Estimates, from a fitted model

Each compound, then its ML-estimated indentation hardness [HV]
LuAl$_{6}$, 323
HoIO, 320
Fm-3m Cr0.7Sc1.3Ir6B, 887
Pt0.94Au0.06, 109
KBiS$_{2}$O$_{8}$, 240
Pt$_{0.53}$Ag$_{0.47}$ (#225), 205
H$_{2}$(N$_{3}$)I, 86
Fm-3m Lu2Ru21B6, 976
GdP$_{4}$ (#127), 552
EuYCuS$_{3}$, 239